Al₂NiTm (space group Cmcm, #63) | ML-r2SCAN | interband imaginary permittivity ε″ at 2 eV 21.2
InNiCoNb (space group F-43m, #216) | ML-r2SCAN | interband imaginary permittivity ε″ at 2 eV 21.5
Ga₄Li₃NiCa₂ (space group P-4m2, #115) | ML-r2SCAN | interband imaginary permittivity ε″ at 2 eV 9.0
Mg2Pt4Zn3Ge (space group P-4m2) | ML-r2SCAN | interband imaginary permittivity ε″ at 2 eV 16.9
RuLa₃Sr (space group Pmmm, #47) | ML-r2SCAN | interband imaginary permittivity ε″ at 2 eV 16.1
SrYMgIn2 (space group I4/mmm) | ML-r2SCAN | interband imaginary permittivity ε″ at 2 eV 16.6
TaMn₂CaN (space group Cmcm, #63) | ML-r2SCAN | interband imaginary permittivity ε″ at 2 eV 18.1
CoBiSi (space group P2₁/c, #14) | ML-r2SCAN | interband imaginary permittivity ε″ at 2 eV 23.7
Al₂Y₃Te₆ (space group C2/m, #12) | ML-r2SCAN+rVV10 | interband imaginary permittivity ε″ at 2 eV 3.53
Pd₂Rh₂Nb (space group Cmcm, #63) | ML-r2SCAN | interband imaginary permittivity ε″ at 2 eV 38.0
BaCaCu10 (space group Pmmm) | ML-r2SCAN | interband imaginary permittivity ε″ at 2 eV 10.2
La4RuZn3 (space group I4/mmm) | ML-r2SCAN | interband imaginary permittivity ε″ at 2 eV 22.3
Sr2ScZrAs4 (space group P2/m) | ML-r2SCAN | interband imaginary permittivity ε″ at 2 eV 9.8
Ir₃In₆Zn₅ScLa₆ (space group R-3m, #166) | ML-r2SCAN | interband imaginary permittivity ε″ at 2 eV 20.8
U₃Ba₂Si₇ (space group P-62m, #189) | ML-r2SCAN | interband imaginary permittivity ε″ at 2 eV 18.6
InSc₇ (space group Fm-3m, #225) | ML-r2SCAN | interband imaginary permittivity ε″ at 2 eV 11.4
Mg5Zr7Al2In2Ni2Pd2 (space group Cm) | ML-r2SCAN | interband imaginary permittivity ε″ at 2 eV 22.6
InNi₆Ta (space group P4/mmm, #123) | ML-r2SCAN | interband imaginary permittivity ε″ at 2 eV 27.3
NiLaSr₂Ba (space group P4/nmm, #129) | ML-r2SCAN | interband imaginary permittivity ε″ at 2 eV 10.8
Au₂Zn₂Al₉YCa₂ (space group Cm, #8) | ML-r2SCAN | interband imaginary permittivity ε″ at 2 eV 30.5
Ca14Ni8SbP7Au2 (space group P21/m) | ML-r2SCAN | interband imaginary permittivity ε″ at 2 eV 12.3
RhNb₃Zr₂ (space group R-3m, #166) | ML-r2SCAN | interband imaginary permittivity ε″ at 2 eV 31.4
BiYSrO₂ (space group I4mm, #107) | ML-r2SCAN | interband imaginary permittivity ε″ at 2 eV 0.262
Mg₄AuCu₃ (space group I4/mmm, #139) | ML-r2SCAN | interband imaginary permittivity ε″ at 2 eV 18.7